Values estimated by a neural network for known or invented materials (not calculations):

CaPd₄In₃ (P4/mmm); ML-DFT (r2SCAN) (remark: without LO-TO splitting); highest phonon wavenumber at q = 0 (without LO–TO splitting) 191 1/cm
Ti3V2Ga3 (Immm); ML-DFT (r2SCAN); estimated band-gap energy 0.00 eV
Hf₁₆O₃₁Te (P1); ML-DFT (r2SCAN); incompressibility 194 GPa
Pb₂La₂O₇ (Fd3̄m), neutral missing oxygen atom, O-rich chemical potentials; ML-DFT (r2SCAN); ΔEf 2.16 eV
Ni₆Te₂Pt₃Pb₃ (Cmcm); ML-DFT (r2SCAN); estimated band-gap energy 0.00 eV
Pt, isolated Ir solute atom; ML-DFT (r2SCAN); E_sol relative to the pure solute element 0.07 eV
Ge–Sb–S glass (15 at.% Ge, 14 at.% Sb and 71 at.% S); ML-r2SCAN+D3 (remark: a learned potential made the glass); form. energy -0.17 eV per atom
Si₀.₃₀₅B₀.₄₈₈N₀.₂₀₇:H glass (18 at.% H, ρ = 2.204 g/cm³); ML-r2SCAN+rVV10 (remark: a learned potential made the glass); energy of formation from the elements -0.17 eV per atom
amorphous Hf0.7Ga0.3O1.85 on InAlAs2; ML-r2SCAN with hybrid band edges (remark: a learned potential made the glass; this method failed a lab check); conduction band offset Ec(Hf₀.₇Ga₀.₃O₁.₈₅) − Ec(InAlAs₂) 1.46 eV
Rb2NaBi3O12 (R-3m); ML-DFT (r2SCAN); estimated band-gap energy 1.15 eV
ZnCdS₂ (P4̄m2), carbon atom occupying a sulfur lattice site, Δμ at the growth limit of lowest defect ΔHf; ML-r2SCAN+rVV10 with HSE06 band edges (remark: further charges may be stable); energy of defect formation with the Fermi level at the gap centre 4.29 eV
Ir (Fm3̄m), isolated Ti solute atom; ML-DFT (r2SCAN); E_sol relative to the pure solute element -2.86 eV
Li₂CaPN₃ (C2/c); ML-DFT (r2SCAN); formation energy -1.06 eV per atom
Si-La-Ta-O-N glass (cation ratio Si:La:Ta = 53:39:8, N/(N+O) = 0.16); an ML model of a learned potential; density (d) 4.72 g/cm3
K₅Al₁₀Fe₆Ni₄ (I4/mmm); ML-DFT (r2SCAN); shear modulus G 19.1 GPa
RuAl(110) coating on Ga₂O₃(100) (β-gallia type); ML-r2SCAN+rVV10 with HSE06 band edges; n-type Schottky barrier 0.32 eV
Na₃La₂ScTe₆ (P1̄); ML-r2SCAN+rVV10; CBM effective mass 0.79 m₀
a-ZrO₂ covered by Nb₃Sb; ML-DFT (r2SCAN) (remark: a learned potential made the glass; this method failed a lab check); effective work function 4.05 eV
Ca₂Y₄HfNb₂Sn (Amm2); ML-DFT (r2SCAN); shear modulus G 28.4 GPa
Mg₃Si₂As₄ (C2/c); ML-DFT (r2SCAN); electronic contribution to the dielectric constant 10.5
SrFeAl₁₁(001) slab (C2/m); ML-DFT (r2SCAN); WF 3.73 eV
B-Mg-La-Hf-O-N glass (cation ratio B:Mg:La:Hf = 44:28:15:13, N/(N+O) = 0.42); ML-DFT (r2SCAN) (remark: a learned potential made the glass); static dielectric constant 12.9
amorphous SiO₂/HfO₂ interface modified by an oxide layer of 50 at.% Ca and 50 at.% Yb on a cation basis; ML-DFT (r2SCAN) (remark: a learned potential made the glass; this method failed a lab check; the HfO2 is largely crystalline); Vth shift -0.602 V
KLiMgSiO4 (P2/c), at 300 K; ML-DFT (r2SCAN); lattice contribution to thermal conductivity in the isotopically pure limit 2.70 W m-1 K-1